Surrogate-model predictions

surrogate r²SCAN+rVV10 gives hexagonal LiO(10-10) deposited on monoclinic Ba2TiO4(001) a work of interfacial separation of 1.04 J/m².